Estimates from a network trained on simulations for materials that may not exist (not first-principles results)

- Nb2BAs (Fd-3m): ML-r2SCAN Im(ε) at 633 nm 19.7
- LiTaBe2Co12 (P-1): ML-r2SCAN Im(ε) at 633 nm 24.9
- ordered Mg1.5Zn0.5Pd (P4/mmm): ML-r2SCAN Im(ε) at 633 nm 12.4
- Cu3Ga (Pm-3m): ML-r2SCAN Im(ε) at 633 nm 7.1
- Li2Nd3Cu12Si19 (Pm): ML-r2SCAN Im(ε) at 633 nm 25.1
- HfTiMoNi (P4mm): ML-r2SCAN Im(ε) at 633 nm 24.2
- NbPt3Si (C2/m): ML-r2SCAN Im(ε) at 633 nm 25.6
- Hf3MgZn12Ga6Rh2 (P1): ML-r2SCAN Im(ε) at 633 nm 28.2
- Ti4VCr3Pd6 (I4cm): ML-r2SCAN Im(ε) at 633 nm 25.1
- LaScPdZn2 (Imm2): ML-r2SCAN Im(ε) at 633 nm 14.8
- NbCd3 (Pm-3m): ML-r2SCAN Im(ε) at 633 nm 12.4
- ScPtAl2 (P1): ML-r2SCAN Im(ε) at 633 nm 21.2
- Zr6Si12Ni12B2Pt (Immm): ML-r2SCAN Im(ε) at 633 nm 20.0
- LaRh3Al7 (R-3c): ML-r2SCAN Im(ε) at 633 nm 16.4
- Nb3CrGa11Co8 (Amm2): ML-r2SCAN Im(ε) at 633 nm 22.5
- La6Y3Al9O11 (P4/mmm): ML-r²SCAN+rVV10 Im(ε) at 633 nm 13.0